CuAu(101)/Y2Si2O7(110) (thortveitite structure) was studied in ML-r2SCAN+rVV10 (remark: this method failed a lab check), where its ideal work of separation (W_sep) equals 0.83 J/m2.
the cubic YNiSb(110)/hexagonal MgTe(10-10) heterointerface was studied in ML-r2SCAN+rVV10 with HSE06 band edges, where its barrier height for holes going from YNiSb to MgTe equals 1.87 eV.
H in an interstitial position in SnO2 (tin oxide) [P42/mnm, tetragonal] (Δμ at the growth limit of lowest defect ΔHf) was studied in ML-r2SCAN with HSE06 band edges (remark: further charges may be stable), where its defect formation enthalpy with the Fermi energy at midgap equals -0.50 eV.
Within ML-r2SCAN meta-GGA, CsScSe2 (cesium scandium selenide) [R3m, rhombohedral] is found to have an optical dielectric constant calculated with r2SCAN of 5.97.